Values estimated by a neural network for possibly hypothetical materials (not first-principles results).

Calculations on SrHfO3(010) contacted by ZrSiSe(001) with ML-r2SCAN+rVV10 with HSE06 band edges (remark: this method failed a lab check) yield an electron barrier of 3.87 eV.

With ML-r2SCAN+rVV10, we obtain for melt-quenched amorphous SiHfOx (Si:Hf = 80:20) (remark: a learned potential made the glass) a density of 3.38 g/cm³.

With ML-r2SCAN0, we obtain for ordered MgHf0.125Zr0.875O3 [P-1] an energy of formation of -3.46 eV per atom.

Calculations on the (001) surface of Sr3Mg3P28 [P-1] (from the bulk band edges) with ML-r2SCAN meta-GGA yield an ionization potential of 4.75 eV.